Machine-learning estimates, not calculations

wurtzite AlN (space group P63mc), C on N's site next to Sn on Al's site by estimated DFT-HSE06 => binding energy (positive if they attract) (C_N(-1) + Sn_Al(+1) → C_N–Sn_Al(0)) 1.4 eV
gallium nitride (GaN), nitrogen-carbon pair (N$_{i}$–C$_{N}$) by ML-DFT-HSE06 => binding energy (positive if they attract) (Fermi level at the conduction band's bottom) -0.2 eV
bixbyite indium oxide, manganese-tin pair (Mn$_{i}$–Sn$_{In}$) by estimated DFT-HSE06 => binding energy (positive if they attract) (Sn_In(+1) + Mn_i(+1) → Sn_In–Mn_i(+2)) -0.31 eV
alpha-alumina, selenium-hafnium pair (Se$_{O}$–Hf$_{Al}$) by ML-predicted DFT-HSE06 => binding energy (positive if they attract) (Hf_Al(+1) + Se_O(+3) → Hf_Al–Se_O(+4)) -0.95 eV
monoclinic hafnium oxide, nickel-yttrium pair (Ni$_{i}$–Y$_{Hf}$) by surrogate DFT-HSE06 => binding energy (positive if they attract) (Y_Hf(-1) + Ni_i(+3) → Y_Hf–Ni_i(+2)) 0.94 eV
4H-silicon carbide, vacancy-silicon pair (V$_{Si}$–Si$_{C}$) by ML-estimated DFT-HSE06 => binding energy (positive if they attract) (between neutral defects) 2.62 eV
antiferrodistortive strontium titanate, manganese-sulfur pair (Mn$_{i}$–S$_{O}$) by surrogate DFT-HSE06 => binding energy (positive if they attract) (Fermi level at the conduction band's bottom) 0.05 eV
IGZO (InGaZnO$_{4}$) (space group P2/m, No. 10), vacancy-sulfur pair (V$_{O}$–S$_{O}$), long-range-ordered alloy by ML-DFT-HSE06 => binding energy (positive if they attract) (Fermi level at mid-gap) 0.46 eV